Machine-learning estimates, not calculations

We ran estimated r2SCAN on C_Al + V_Al complex in the -2 charge state in AlAs (zinc-blende) and found that its long-range migration barrier is 2.58 eV.

When the V_O-Cu_i pair in o-HfO2 (Pca21) is calculated with ML-HSE06, the binding energy (positive if they attract) (between neutral defects) is 1.63 eV.

When Ca on Cu's site next to Si on Cu's site in cuprite (Cu2O) is calculated with ML-predicted HSE06 (remark: shallow levels aren't counted), the thermodynamic charge transition level (+1/0) from the valence band is 1.21 eV.

We ran ML-HSE06 on the Ge_Si-In_Si pair in β-Si3N4 (remark: shallow levels aren't counted) and found that its ε(0/-1) − E_V is 0.51 eV.

When Na at a site normally held by Al paired with substitutional N on the Al site at nearest-neighbour distance in wurtzite AlN is calculated with ML-estimated HSE06, the binding energy (positive if they attract) (N_Al(-2) + Na_Al(-2) → N_Al–Na_Al(-4)) is -0.9 eV.

When the nearest-neighbour configuration of O on the As sublattice and the W_Ga substitutional defect in zinc-blende GaAs is calculated with ML-estimated HSE06 (remark: shallow levels aren't counted), the E(0/-1) − E_VBM is 1.3 eV.

We ran ML-predicted HSE06 on a nearest-neighbor pair of Se on the C site and substitutional Ge on the Si sublattice in 4H-SiC and found that its binding energy for Ge_Si(0) + Se_C(+1) → Ge_Si–Se_C(+1) is -0.05 eV.

We ran ML-estimated HSE06 on C on Zr's site next to Na on Zr's site in HfZrO4 (Pc) (an ordered alloy) and found that its binding energy (positive if they attract) (C_Zr(+1) + Na_Zr(0) → C_Zr–Na_Zr(+1)) is 1.52 eV.

We ran estimated HSE06 on the nearest-neighbour configuration of the Al_Zn substitutional defect and an extra N atom between lattice sites in wurtzite ZnO and found that its binding energy (positive if they attract) (Fermi level at the conduction band's bottom) is 1.05 eV.

When interstitial S with charge +2 in C (diamond-cubic) is calculated with ML-estimated HSE06, the migration barrier is 2.48 eV.

We ran surrogate HSE06 on the nearest-neighbour configuration of an interstitial Ga atom and the Zn monovacancy in InGaZnO4 (P2/m) (an ordered alloy) (remark: shallow levels aren't counted) and found that its transition level above valence band (+2/+1) is 0.04 eV.

When the Zr_Al substitutional defect and Hf at a site normally held by La on neighbouring sites in rhombohedral LaAlO3 (R-3c) is calculated with surrogate HSE06, the binding energy associated with Hf_La(0) + Zr_Al(+1) + e⁻ → Hf_La–Zr_Al(0) is 0.42 eV.

We ran estimated HSE06 on a nearest-neighbor pair of a Na interstitial and C replacing a Sb atom in cubic GaSb and found that its binding energy in the neutral charge state is 0.94 eV.

When Zr in interstitial configuration carrying total charge +2 in InP (F-43m) (zinc-blende) is calculated with ML-HSE06, the long-range migration barrier is 1.59 eV.

We ran ML-predicted HSE06 on Be on Al's site next to interstitial Cr in α-Al2O3 (R-3c) and found that its binding energy (positive if they attract) (Be_Al(0) + Cr_i(+3) → Be_Al–Cr_i(+3)) is 1.46 eV.

When Na on the Ga sublattice with Li occupying one Ga site as its nearest neighbour in monoclinic Ga2O3 is calculated with estimated HSE06 (remark: shallow levels aren't counted), the +1/0 level, VBM-referenced is 0.88 eV.

We ran ML-HSE06 on Cu replacing a B atom paired with a N vacancy in bulk hexagonal BN (remark: shallow levels aren't counted) and found that its ε(0/-1) above the valence band maximum is 2.02 eV.

We ran ML-estimated r2SCAN on vacancy-mediated Sn_Si (V_Si partner) in the -2 charge state in Si (diamond-cubic) and found that its rate-limiting migration barrier is 1.61 eV.

When vacancy-assisted Mo on Si sites (with V_Si) in NiSi (orthorhombic) is calculated with surrogate r2SCAN, the migration barrier is 1.82 eV.

When Sr substituting for Zr as a nearest neighbour of a single Ta atom replacing Zr in m-ZrO2 is calculated with ML-HSE06, the complex binding energy, Sr_Zr(0) + Ta_Zr(+1) → Sr_Zr–Ta_Zr(+1) is 0.13 eV.

When the nearest-neighbour configuration of interstitial Co and Br occupying one F site in CaF2 (Fm-3m) is calculated with estimated HSE06, the binding energy with the Fermi level at the conduction band's bottom is 0.54 eV.

When substitutional B on the Ga sublattice next to an extra, interstitial Na atom in wurtzite GaN is calculated with ML-HSE06, the binding energy with pair and constituents neutral is 0.26 eV.

When the Cu_Si-Li_i complex in quartz (SiO2) (P3221) is calculated with estimated HSE06 (remark: shallow levels aren't counted), the 0/-1 level, VBM-referenced is 2.24 eV.

We ran ML-estimated HSE06 on a H_i interstitial beside a Fe_Mg substitution in MgO (Fm-3m) and found that its binding energy (positive if they attract) (Fermi level at mid-gap) is 0.62 eV.

We ran surrogate HSE06 on one Sn atom in place of a host W atom immediately neighbouring Zn on the W sublattice in 2H-WSe2 (P63/mmc) and found that its pair binding energy (Sn_W(-1) + Zn_W(0) → Sn_W–Zn_W(-1)) is 0.51 eV.

We ran ML-estimated HSE06 on Lu on B's site next to interstitial F in zinc-blende BAs and found that its binding energy of the complex formed via Lu_B(0) + F_i(+1) → Lu_B–F_i(+1) is 0.74 eV.

When interstitial Co diffusion in GeO2 (P3121) (α-quartz, charge +1) is calculated with surrogate r2SCAN, the diffusion barrier is 0.35 eV.

We ran surrogate HSE06 on the first-neighbour pair formed by a single N atom replacing O and Sn substituting for Ti in anatase (TiO2) and found that its binding energy for all-neutral constituents is 0.12 eV.

When vacancy-mediated Cu diffusion in Ge (Fd-3m) (diamond-cubic, on Ge's site, paired with a vacancy of Ge, charge +1) is calculated with ML-predicted r2SCAN, the diffusion barrier is 0.76 eV.